Estimates for ideal, clean interfaces

Ti5Se4 (110) on top of thorium monophosphide (100) by ML-r2SCAN+rVV10 → work of separation (WoS) 1.1 J m-2
Nb2Se (001) on top of iridium oxide (101) by ML-r2SCAN+rVV10 → work of separation (WoS) 2.3 J m-2
zinc tin antimonide (110) on top of magnesium hydride (110) by ML-r2SCAN+rVV10 → work of separation (WoS) 0.7 J m-2
LaCuO3 (10-14) on top of ruthenium dioxide (100) by ML-r2SCAN+rVV10 → work of separation (WoS) 2.4 J m-2
Cmmm Nb5B6(010) on Pm-3m CsBr(110) by ML-r2SCAN+rVV10 (remark: this method failed a lab check: work of separation) → work of separation (WoS) 0.6 J m-2
gold (100) on top of YPt2 (111) by ML-r2SCAN+rVV10 → work of separation (WoS) 3.3 J m-2
trivanadium silicide (111) on top of actinium dihydride (111) by ML-r2SCAN+rVV10 → work of separation (WoS) 2 J m-2
Pm-3n V3Sb(100) on P2/c ZnWO4(010) by ML-r2SCAN+rVV10 (remark: this method failed a lab check: work of separation) → work of separation (WoS) 1.9 J m-2
ditungsten boride (101) on top of nickel fluoride (110) by ML-r2SCAN+rVV10 (remark: this method failed a lab check: work of separation) → work of separation (WoS) 1.4 J m-2
Fm-3m YH2(111) on P63/mmc Mg(0001) by ML-r2SCAN+rVV10 → work of separation (WoS) 1.1 J m-2
nickel (001)–Ti-terminated pentatitanium trisilicide (10−11) (Mn5Si3 type) interface by ML-r2SCAN+rVV10 (remark: this method has passed no lab check, and failed one on pairs that react) → interfacial cleavage energy 4.5 J m-2
FeNi3 (111) on top of copper (110) by ML-r2SCAN+rVV10 → work of separation (WoS) 3.3 J m-2
R-3m Ti8C5(0001) on Fm-3m Ag(111) by ML-r2SCAN+rVV10 → work of separation (WoS) 3.3 J m-2
Pt2Si3 (0001) on top of Ti2GaN (0001) by ML-r2SCAN+rVV10 → work of separation (WoS) 4.4 J m-2
Tl(0001) on LiGaO2(100) (β-NaFeO2 structure) by ML-r2SCAN+rVV10 (remark: this method failed a lab check: a work of adhesion's change between two substrates) → interfacial cleavage energy 1 J m-2
iridium (111)–N-terminated Ti3AlN (111) (antiperovskite type) interface by ML-r2SCAN+rVV10 (remark: this method has passed no lab check, and failed one on pairs that react) → interfacial cleavage energy 4.3 J m-2